{"formula": "bilayer GeAsS", "xc": "ML-r2SCAN+rVV10", "remark": "this method failed a lab check", "interfacial work of separation [J/m^2]": 0.263}